a-SiO2/a-HfO2 interface with Be–Ho oxide interlayer (cation ratio 75:25); ML-r²SCAN (remark: a learned potential made the glass; this method failed a lab check; the HfO2 is largely crystalline); ΔVt: -0.066 V
a-SiO2/a-HfO2 interface with Dy–U oxide interlayer (cation ratio 75:25); ML-r²SCAN (remark: a learned potential made the glass; this method failed a lab check; the HfO2 is largely crystalline); ΔVt: -0.263 V
amorphous SiO2/HfO2 with an oxide layer of 75% Eu and 25% Nb; ML-r²SCAN (remark: a learned potential made the glass; this method failed a lab check; the HfO2 is largely crystalline); ΔVt: -0.315 V
a-SiO2/a-HfO2 interface with Ba–Nd oxide interlayer (cation ratio 50:50); ML-r²SCAN (remark: a learned potential made the glass; this method failed a lab check; the HfO2 is largely crystalline); ΔVt: -1.039 V
a-SiO2/a-HfO2 interface with Ta–Lu oxide interlayer (cation ratio 75:25); ML-r²SCAN (remark: a learned potential made the glass; this method failed a lab check; the HfO2 is largely crystalline); ΔVt: -0.084 V
amorphous SiO2/HfO2 with an oxide layer of 50% Ce and 50% Ta; ML-r²SCAN (remark: a learned potential made the glass; this method failed a lab check; the HfO2 is largely crystalline); ΔVt: -0.438 V
a-SiO2/a-HfO2 interface with Po–Sr oxide interlayer (cation ratio 75:25); ML-r²SCAN (remark: a learned potential made the glass; this method failed a lab check; the HfO2 is largely crystalline); ΔVt: -0.943 V
a-SiO2/a-HfO2 interface with Ra–Yb oxide interlayer (cation ratio 50:50); ML-r²SCAN (remark: a learned potential made the glass; this method failed a lab check; the HfO2 is largely crystalline); ΔVt: -0.773 V
a-SiO2/a-HfO2 interface with V–Ga oxide interlayer (cation ratio 75:25); ML-r²SCAN (remark: a learned potential made the glass; this method failed a lab check; the HfO2 is largely crystalline); ΔVt: -0.105 V
a-SiO2/a-HfO2 interface with B–Sc oxide interlayer (cation ratio 50:50); ML-r²SCAN (remark: a learned potential made the glass; this method failed a lab check; the HfO2 is largely crystalline); ΔVt: -0.173 V
a-SiO2/a-HfO2 interface with Ta–Cs oxide interlayer (cation ratio 75:25); ML-r²SCAN (remark: a learned potential made the glass; this method failed a lab check; the HfO2 is largely crystalline); ΔVt: -0.804 V
a-SiO2/a-HfO2 interface with Ge–Y oxide interlayer (cation ratio 50:50); ML-r²SCAN (remark: a learned potential made the glass; this method failed a lab check; the HfO2 is largely crystalline); ΔVt: -0.190 V
amorphous SiO2/HfO2 with an oxide layer of 75% Na and 25% Nb; ML-r²SCAN (remark: a learned potential made the glass; this method failed a lab check; the HfO2 is largely crystalline); ΔVt: -1.374 V
amorphous SiO2/HfO2 with an oxide layer of 75% Tl and 25% Ba; ML-r²SCAN (remark: a learned potential made the glass; this method failed a lab check; the HfO2 is largely crystalline); ΔVt: -1.244 V
a-SiO2/a-HfO2 interface with Nd–W oxide interlayer (cation ratio 50:50); ML-r²SCAN (remark: a learned potential made the glass; this method failed a lab check; the HfO2 is largely crystalline); ΔVt: -0.352 V
a-SiO2/a-HfO2 interface with Sn–Ca oxide interlayer (cation ratio 75:25); ML-r²SCAN (remark: a learned potential made the glass; this method failed a lab check; the HfO2 is largely crystalline); ΔVt: -0.253 V
amorphous SiO2/HfO2 gate stack with PO_x dipole layer; ML-r²SCAN (remark: a learned potential made the glass; this method failed a lab check; the HfO2 is largely crystalline); ΔVt: -0.478 V
a-SiO2/a-HfO2 interface with Na–Sc oxide interlayer (cation ratio 75:25); ML-r²SCAN (remark: a learned potential made the glass; this method failed a lab check; the HfO2 is largely crystalline); ΔVt: -1.308 V
a-SiO2/a-HfO2 interface with Li–Ba oxide interlayer (cation ratio 75:25); ML-r²SCAN (remark: a learned potential made the glass; this method failed a lab check; the HfO2 is largely crystalline); ΔVt: -1.066 V
amorphous SiO2/HfO2 with an oxide layer of 50% Ce and 50% Ga; ML-r²SCAN (remark: a learned potential made the glass; this method failed a lab check; the HfO2 is largely crystalline); ΔVt: -0.279 V
a-SiO2/a-HfO2 interface with Ho–Dy oxide interlayer (cation ratio 75:25); ML-r²SCAN (remark: a learned potential made the glass; this method failed a lab check; the HfO2 is largely crystalline); ΔVt: -0.352 V
a-SiO2/a-HfO2 interface with La–Ti oxide interlayer (cation ratio 75:25); ML-r²SCAN (remark: a learned potential made the glass; this method failed a lab check; the HfO2 is largely crystalline); ΔVt: -0.496 V
a-SiO2/a-HfO2 interface with Ra–Mg oxide interlayer (cation ratio 75:25); ML-r²SCAN (remark: a learned potential made the glass; this method failed a lab check; the HfO2 is largely crystalline); ΔVt: -0.997 V
a-SiO2/a-HfO2 interface with Ac–U oxide interlayer (cation ratio 50:50); ML-r²SCAN (remark: a learned potential made the glass; this method failed a lab check; the HfO2 is largely crystalline); ΔVt: -0.335 V
a-SiO2/a-HfO2 interface with Ag–V oxide interlayer (cation ratio 75:25); ML-r²SCAN (remark: a learned potential made the glass; this method failed a lab check; the HfO2 is largely crystalline); ΔVt: -0.843 V
a-SiO2/a-HfO2 interface with Sc–Lu oxide interlayer (cation ratio 75:25); ML-r²SCAN (remark: a learned potential made the glass; this method failed a lab check; the HfO2 is largely crystalline); ΔVt: -0.145 V
a-SiO2/a-HfO2 interface with Gd–Li oxide interlayer (cation ratio 75:25); ML-r²SCAN (remark: a learned potential made the glass; this method failed a lab check; the HfO2 is largely crystalline); ΔVt: -0.616 V
a-SiO2/a-HfO2 interface with Sm–Lu oxide interlayer (cation ratio 75:25); ML-r²SCAN (remark: a learned potential made the glass; this method failed a lab check; the HfO2 is largely crystalline); ΔVt: -0.431 V
amorphous SiO2/HfO2 with an oxide layer of 50% Cs and 50% Hg; ML-r²SCAN (remark: a learned potential made the glass; this method failed a lab check; the HfO2 is largely crystalline); ΔVt: -1.664 V
amorphous SiO2/HfO2 with an oxide layer of 50% Mg and 50% Po, at 10.9×10¹⁴ cations/cm²; ML-r²SCAN (remark: a learned potential made the glass; this method failed a lab check; the HfO2 is largely crystalline); ΔVt: -0.691 V
a-SiO2/a-HfO2 interface with P–Ac oxide interlayer (cation ratio 75:25); ML-r²SCAN (remark: a learned potential made the glass; this method failed a lab check; the HfO2 is largely crystalline); ΔVt: -0.536 V
a-SiO2/a-HfO2 interface with Al–Sn oxide interlayer (cation ratio 75:25); ML-r²SCAN (remark: a learned potential made the glass; this method failed a lab check; the HfO2 is largely crystalline); ΔVt: 0.088 V